* monoclinic CaY$_{2}$MnIn$_{5}$Fe (P2/m, No. 10): ML-DFT-r2SCAN σ$_{abs}$/V for a small spherical nanoparticle in water at λ = 400–700 nm 15 μm²/μm³
* orthorhombic RbC$_{3}$O$_{3}$N$_{7}$ (Pca2$_{1}$, No. 29): ML-DFT-r2SCAN energy separation between the two highest valence bands 0.00 eV
* SrYSbTe (R3m): ML-r²SCAN+rVV10 cohesive energy including spin-orbit coupling 4.4 eV per atom
* triclinic Ta$_{2}$NbCa$_{3}$ (P-1, No. 2): ML-DFT-r2SCAN imaginary dielectric function ε$_{2}$ (interband only) at 1.25 eV 25